| formula | functional | remark | hole barrier from the first layer into the second [eV] |
|---|---|---|---|
| junction between Cd0.9375Mg0.0625S0.125Te0.875 and HgxCd1−xTe (x = 0.375), strained to CdTe (001) | ML-HSE06 with spin–orbit coupling | this method failed a lab check | -0.26 |
| junction between Si1−xGex (x = 0.96875) and Si1−xGex (x = 0.5), strained to GaAs (001) | ML-HSE06 with spin–orbit coupling | this method failed a lab check | 0.33 |
| junction between GaSb and MgSe1−xTex (x = 0.1875), strained to InAs (001) | ML-HSE06 with spin–orbit coupling | this method failed a lab check | 2.00 |
| junction between Al0.75Ga0.25As0.375Sb0.625 and In0.25Al0.75As0.625Sb0.375, strained to InP (001) | ML-HSE06 with spin–orbit coupling | this method failed a lab check | 0.16 |
| junction between GaAs1−xSbx (x = 0.0625) and In0.0625Al0.5Ga0.4375As, strained to In0.25Al0.75As (001) | ML-HSE06 with spin–orbit coupling | this method failed a lab check | 0.36 |
| junction between CdxMg1−xS (x = 0.1875) and Ge, strained to Si0.75Ge0.25 (110) | ML-HSE06 with spin–orbit coupling | this method failed a lab check | -2.49 |
| junction between In0.375Ga0.625As0.0625Sb0.9375 and In0.125Al0.6875Ga0.1875Sb, strained to GaSb (001) | ML-HSE06 with spin–orbit coupling | this method failed a lab check | 0.33 |
| junction between In0.5625Al0.1875Ga0.25As and InxAl1−xAs (x = 0.4375), strained to InP (001) | ML-HSE06 with spin–orbit coupling | this method failed a lab check | 0.19 |
| In0.5625Al0.0625Ga0.375As/InAs0.4375P0.5625 on InP(001) | ML-HSE06 with spin–orbit coupling | this method failed a lab check | 0.14 |
| junction between In0.3125Ga0.6875As0.125P0.875 and InxAl1−xAs (x = 0.6875), strained to InP (001) | ML-HSE06 with spin–orbit coupling | this method failed a lab check | -0.02 |
| junction between In0.125Al0.4375Ga0.4375N and GaN, strained to GaN (10−10) | ML-HSE06 with spin–orbit coupling | this method failed a lab check | -0.17 |
| Al0.75Ga0.25As/In0.0625Al0.9375As on GaAs(001) | ML-HSE06 with spin–orbit coupling | this method failed a lab check | 0.08 |
| junction between GaAs0.5625P0.3125Sb0.125 and Ge, strained to Si0.875Ge0.125 (001) | ML-HSE06 with spin–orbit coupling | this method failed a lab check | -0.48 |
| junction between InxGa1−xAs (x = 0.125) and InAs, strained to GaSb (001) | ML-HSE06 with spin–orbit coupling | this method failed a lab check | 0.29 |
| junction between GaAs1−xSbx (x = 0.75) and MgS1−xTex (x = 0.6875), strained to InP (001) | ML-HSE06 with spin–orbit coupling | this method failed a lab check | 1.35 |
| junction between In0.375Ga0.625As0.3125Sb0.6875 and AlAs1−xSbx (x = 0.625), strained to InP (001) | ML-HSE06 with spin–orbit coupling | this method failed a lab check | 0.64 |
| In0.875Ga0.125As0.4375P0.5625/In0.4375Al0.5625As0.3125P0.1875Sb0.5 on AlP(110) | ML-HSE06 with spin–orbit coupling | this method failed a lab check | -0.53 |
| junction between ZnxCd1−xSe (x = 0.4375) and InxAl1−xAs (x = 0.4375), strained to GaAs (001) | ML-HSE06 with spin–orbit coupling | this method failed a lab check | -0.61 |
| In0.25Al0.75As/In0.0625Al0.1875Ga0.75As on Ge(110) | ML-HSE06 with spin–orbit coupling | this method failed a lab check | -0.22 |
| junction between InxGa1−xAs (x = 0.625) and InxAl1−xSb (x = 0.125), strained to InAs (001) | ML-HSE06 with spin–orbit coupling | this method failed a lab check | -0.20 |
| junction between HgxMg1−xS (x = 0.3125) and AlAs1−xSbx (x = 0.3125), strained to ZnSe (001) | ML-HSE06 with spin–orbit coupling | this method failed a lab check | -1.82 |
| In0.25Al0.75As0.625Sb0.375/In0.0625Al0.9375As0.3125Sb0.6875 on InP(110) | ML-HSE06 with spin–orbit coupling | this method failed a lab check | -0.19 |
| junction between InxGa1−xSb (x = 0.4375) and In0.1875Al0.125Ga0.6875Sb, strained to In0.625Al0.375As (001) | ML-HSE06 with spin–orbit coupling | this method failed a lab check | 0.14 |
| junction between In0.375Al0.625As0.375P0.625 and AlAs1−xPx (x = 0.5), strained to AlP (001) | ML-HSE06 with spin–orbit coupling | this method failed a lab check | 0.30 |